Properties predicted by machine learning for materials that may not exist

Calculations on Hg4ZnSe5 in I-4 with ML-r²SCANh yield an estimated band-gap energy (incl. SOC) of 0.26 eV. Calculations on InPTe in C2/m with ML-r²SCAN+rVV10 yield a reflectance at 550 nm of 37.7 %.